Estimates from a network trained on simulations for materials that may not exist (not calculations).

A missing O atom (v_O) in orthorhombic Y3AlO6 [No. 36] (in the growth that favours it most) was studied in ML-r2SCAN with HSE06 band edges (remark: further charges may be stable), where its formation energy (charge -1, Fermi level at VBM) equals 7.11 eV. orthorhombic Hf7TiBr16O56 [No. 45] was studied in ML-r2SCAN+rVV10, where its cohesive energy per atom equals 4.15 eV atom⁻¹. H in an interstitial position (H_i) in cubic CdZn3S4 [No. 215] (in the growth that favours it most) was studied in ML-r2SCAN with HSE06 band edges (remark: further charges may be stable), where its formation energy (charge -1, Fermi level at VBM) equals 4.48 eV. Within ML-r2SCAN+rVV10, CoAl(110) on La2O3(0001) (A-type sesquioxide structure) (remark: this method failed a lab check) is found to have a work of adhesion (capped at twice the metal surface energy) of 1.14 J/m^2. In3Nb [Cmcm] was studied in ML-r²SCAN, where its reflectivity at 450 nm equals 57.3 %. tetragonal AlZr2Ga2 [No. 127] was studied in ML-r²SCAN, where its 66 component of the elastic stiffness tensor in Voigt notation equals 86.0 GPa. Within ML-r2SCAN+rVV10, Bi(0001) on VSi2(11−21) (C40 structure) is found to have an interlayer distance at the interface of 2.30 Å. monoclinic barium nickel pyrophosphate (BaNiP2O7) [No. 14] was studied in ML-r2SCAN+U shifted to the HSE06 gap, where its birefringence at 589 nm equals 0.0195. Ba3Fe2MoO9 [P63/mmc] was studied in ML-r2SCAN+U, where its phonon contribution to the Helmholtz free energy (T = 50 K) equals 56.1 meV/atom. Within ML-r2SCAN+rVV10, Pt2Se3Te [P-6m2] is found to have a sound velocity vT (shear mode) of 1.63 km/s. Within ML-r2SCAN+rVV10, Sn(100) on CaF2(110) (fluorite structure) (remark: this method failed a lab check) is found to have a work of adhesion (capped at twice the metal surface energy) of 0.354 J/m^2. trigonal Pr4Mn2As5 [No. 164] was studied in ML-r²SCAN, where its rms band velocity at the Fermi level equals 3.98 ×10⁵ m/s. Within ML-r²SCAN, hexagonal AcPtPb [No. 194] is found to have a cohesive energy with SOC of 4.44 eV atom⁻¹. Ca2Mg3S3O2F12 [P-1] was studied in ML-r2SCAN with spin–orbit coupling, where its valence-band spin splitting equals 0.00 meV. Within ML-r2SCAN+rVV10 and HSE06, monoclinic BaYBr5 [No. 15] is found to have an ωLO,max of 218 1/cm. Within ML-r²SCAN, monoclinic La4TaVGe8Pt6 [No. 12] is found to have a lateral contraction ratio ν of 0.318. Within ML-r²SCAN, orthorhombic Zr3PtC [No. 63] is found to have a DOS(EF) of 0.508 per eV per atom. Within ML-r²SCAN, K2ZnGeO4 [Pc] is found to have a sound velocity vT (shear mode) of 2.49 km/s. tetragonal Mg2Ag4ZnSn3 [No. 115] was studied in ML-r²SCAN, where its smallest principal plasma frequency equals 5.33 eV. TaCo2Ni6SbP3 [P4/mmm] was studied in ML-r²SCAN, where its L* (CIELAB colour) equals 77.0. Y3Co12Sn [P4/mmm] was studied in ML-r²SCAN, where its ρ equals 7.84 g cm⁻³. Within ML-r²SCAN, tetragonal Cu2AgGa [No. 123] is found to have a reflectivity at 633 nm of 75.0 %. rhombohedral BaSnTeSe [No. 167] was studied in ML-r2SCAN with spin–orbit coupling, where its r2SCAN Eg w/ SOC equals 1.05 eV. rhombohedral SrBeSbBr [No. 166] was studied in ML-HSE, where its predicted Eg^dir (with SOC) equals 1.68 eV. Within ML-r2SCAN+rVV10, hexagonal Ni3SiS5 [No. 186] is found to have an absolute DOS spin polarization at EF of 0.6 %. monoclinic LaRuMg [No. 13] was studied in ML-r²SCAN, where its average imaginary part of the interband relative permittivity (800–2500 nm) equals 35.4. Within ML-r²SCAN, Ac2LaEr3O9 [Pnma] is found to have a phonon contribution to the Helmholtz free energy (T = 100 K) of 46.5 meV/atom. BaAl2MoO7 [P2/c] was studied in ML-r²SCAN, where its widest gap in the phonon density of states equals 59 1/cm. Within ML-r2SCAN+rVV10, monoclinic GaTa6Te6 [No. 12] is found to have a SOC-corrected formation energy of -0.40 eV atom⁻¹. Y4Co3Ni [Cc] was studied in ML-r²SCAN, where its reflectivity at 633 nm equals 56.7 %. Within ML-r2SCAN+rVV10 with HSE06 band edges, the tetragonal Ca4Sb2O(001)/trigonal silica(10-10) interface is found to have a CBM of the film relative to the substrate of -1.73 eV. tetragonal La2Ag3GaMg4 [No. 115] was studied in ML-r²SCAN, where its luminous transmittance of a 10 nm thick film equals 37.1 %.